A fitted model's guesses (not simulated directly):

At the ML-r2SCAN+rVV10 level, yttrium disulfide in P21/c (temperature: 300 K) shows an isotopically pure lattice thermal conductivity of 3.09 W/(m K).